Q: What does ML-r2SCAN+rVV10 give for amorphous HfNbSiYOx (Hf:Nb:Si:Y = 30:26:23:21) (remark: a learned potential made the glass)?
A: The modulus of elasticity in tension is 99 GPa.

Task: estimate the ML-r2SCAN+rVV10 result for the (100) surface of MgPtBi (space group Pnma).
Answer: γ_surf 0.81 J/m²

Q: What does ML-r2SCAN+U give for a V_Cu[0] center in Ba3CuNb2O9 (space group P-3m1) (Cu-rich regime)?
A: The E_form is 2.63 eV.

Q: What does ML-r2SCAN+rVV10 give for TlZn3S3 (space group Pnnm) (temperature: 300)?
A: The mean κ_lat at 300 K with no phonon–isotope scattering (r2SCAN phonon BTE) is 1.00 W/m·K.

Q: What does ML-HSE06 + SOC give for In0.4375Ga0.5625As0.75P0.25/AlAs on GaAs(001) (remark: this method failed a lab check)?
A: The CBO (AlAs − In0.4375Ga0.5625As0.75P0.25) is 0.31 eV.

Q: What does ML-r²SCAN give for Na2Ba3Nb2Re2O13 (space group I4/mmm)?
A: The shear modulus is 90 GPa.

Q: What does ML-r²SCAN give for Mg2(SO3)(SO4) (space group Cm)?
A: The shear modulus is 34.0 GPa.

Task: estimate the ML-r2SCAN+U result for MgFeRhO4 (space group P4122) (remark: without LO-TO splitting).
Answer: highest-frequency Γ mode without LO–TO splitting 670 1/cm

Task: estimate the ML-HSE06 + SOC result for the junction between In0.1875Al0.8125As and AlAs0.3125Sb0.6875, (001) orientation, at the in-plane lattice constant of Zn0.625Cd0.375Se (remark: this method failed a lab check).
Answer: VBO (In0.1875Al0.8125As − AlAs0.3125Sb0.6875) -0.74 eV

Q: What does ML-r2SCAN+rVV10 with HSE06 band edges give for the Cr(110)–MgTiO3(0001) (ilmenite type) interface?
A: The electron injection barrier is 0.70 eV.

Task: estimate the ML-r²SCAN result for Sr2CaGaSn4Ru (space group P4/nmm).
Answer: formation energy -0.52 eV per atom

Task: estimate the ML-r²SCAN result for ScCuSn (space group P6_3mc).
Answer: bulk modulus B0 93 GPa